{"formula": "Ba₄Ge₈Te₉S₃", "sg": "No. 111", "xc": "ML-r2SCAN+rVV10", "electron effective mass m* [mₑ]": 0.35}
{"formula": "glassy germanium-antimony-selenium (29 at.% Ge, 37 at.% Sb and 34 at.% Se)", "xc": "ML-r2SCAN+rVV10", "remark": "a learned potential made the glass", "Young's modulus [GPa]": 30.9}
{"formula": "alpha-Al₂SrO₄", "case": "Pt on the Al site (Pt_Al)", "xc": "ML-r2SCAN with HSE06 band edges", "remark": "further charges may be stable", "(0/−) level relative to the valence band maximum [eV]": 3.40}
{"formula": "RhULiCs₂F₁₄", "sg": "No. 44", "case": "at a temperature of 300 K", "xc": "ML-r²SCAN", "phonon thermal conductivity of the isotopically pure crystal [W/m-K]": 0.50}
{"formula": "Fe₅Se₂S₃O₂₀F₅", "sg": "No. 10", "case": "at a temperature of 300 K", "xc": "ML-r2SCAN+U", "phonon thermal conductivity of the isotopically pure crystal [W/m-K]": 2.19}
{"formula": "SrSc3Zn2Cu3Ag", "sg": "Imm2", "xc": "ML-r²SCAN", "Drude plasma energy ħΩ_p [eV]": 3.34}
{"formula": "Ca3(HoO3)2", "sg": "R-3c", "case": "(12-32) surface, from the bulk band edges", "xc": "ML-HSE06", "remark": "4f levels left out", "ionisation energy [eV]": 5.18}
{"formula": "TaRh₃ deposited on GaSb(100)", "xc": "ML-r2SCAN with HSE06 band edges", "remark": "this method failed a lab check", "E_c − E_F at the interface [eV]": 0.48}
{"formula": "ZnSc₂O", "sg": "No. 63", "case": "(110) slab", "xc": "ML-r²SCAN", "work function φ [eV]": 3.15}
{"formula": "V₃TiO₇", "sg": "No. 62", "xc": "ML-PBEsol+U", "static dielectric constant": 25.1}
{"formula": "Sn₃MnS₆", "sg": "No. 11", "xc": "ML-r²SCAN", "hole effective mass m_h* [mₑ]": 1.87}
{"formula": "AlN", "sg": "No. 186", "case": "Ni on the Al site (Ni_Al), at the defect's most favorable μ limit", "xc": "ML-r2SCAN with HSE06 band edges", "remark": "further charges may be stable", "energy of defect formation with the Fermi level at the gap centre [eV]": 2.93}
{"formula": "Fr₃IF₂", "sg": "No. 71", "xc": "ML-r2SCAN+rVV10", "electron effective mass m* [mₑ]": 0.34}
{"formula": "SrTeO₄", "sg": "No. 2", "xc": "ML-r²SCAN", "directionally averaged lattice thermal conductivity κ_l at 300 K for a monoisotopic composition (Peierls–Boltzmann equation, r2SCAN) [W/m-K]": 2.59}
{"formula": "Ti₃Nd₂RaTe₁₀", "sg": "No. 63", "xc": "ML-HSE06", "remark": "4f levels left out", "predicted electronic band gap [eV]": 0.00}
{"formula": "GaNi₆Hf", "sg": "No. 123", "xc": "ML-r²SCAN", "B_0 [GPa]": 201}
{"formula": "Sn", "sg": "No. 141", "case": "Fe as a dilute alloying solute", "xc": "ML-r²SCAN", "solution energy E_sol (elemental solute reference) [eV]": 1.41}
{"formula": "Ga9Co6NiSn4Pd4", "sg": "P4/mmm", "xc": "ML-r²SCAN", "Drude plasma energy ħΩ_p [eV]": 4.24}
{"formula": "MoPbP₂O₈", "sg": "No. 15", "xc": "ML-r2SCAN+U", "hole effective mass m_h* [mₑ]": 6.1}
{"formula": "AlPS₃", "sg": "No. 62", "xc": "ML-HSE06", "predicted electronic band gap [eV]": 1.95}
{"formula": "Pd₂IrSc₄", "sg": "No. 166", "xc": "ML-r²SCAN", "Drude plasma energy ħΩ_p [eV]": 3.58}
{"formula": "glassy Si₁₆.₇Ti₁₂.₄Ba₆.₄O₆₄.₅", "xc": "ML-r2SCAN+rVV10", "remark": "a learned potential made the glass", "Young's modulus [GPa]": 67}
{"formula": "Ni₂Co₇B", "sg": "No. 62", "xc": "ML-r²SCAN", "remark": "without LO-TO splitting", "highest Γ-point phonon frequency [cm-1]": 577}
{"formula": "C2/m Ga₄GeO₈(20-1)/C2/c SnNb₂O₆(100)", "xc": "ML-r2SCAN+rVV10 with HSE06 band edges", "valence band offset (film relative to the substrate) [eV]": -4.03}
{"formula": "AlV₄C₂", "sg": "No. 63", "case": "(010) slab", "xc": "ML-PBEsol", "work function φ [eV]": 4.05}
{"formula": "Pd₂Ba₃P₃", "sg": "No. 63", "case": "(130) slab", "xc": "ML-r²SCAN", "surface energy γ [J m⁻²]": 0.61}
{"formula": "Mg₄Y₂C₃Se", "sg": "No. 11", "xc": "ML-PBEsol", "shear modulus μ [GPa]": 52}
{"formula": "Ti4Be2C5", "sg": "R-3m", "xc": "ML-r²SCAN", "B_0 [GPa]": 245}
{"formula": "Sc₂HgO₄", "sg": "No. 62", "xc": "ML-r2SCANh", "remark": "without LO-TO splitting", "highest Γ-point phonon frequency [cm-1]": 700}
{"formula": "Mo₂Co₂Zn₃Al₃₀Hf₃", "sg": "No. 10", "xc": "ML-r²SCAN", "enthalpy of formation [eV/atom]": -0.24}
{"formula": "Sn₂₄Cr₄Al₄Ti₃Ta₃", "sg": "No. 189", "xc": "ML-r²SCAN", "B_0 [GPa]": 75}
{"formula": "Ti₅Ge₃ deposited on Ga₂AsP(110)", "xc": "ML-r²SCAN", "interface energy [J m⁻²]": 0.44}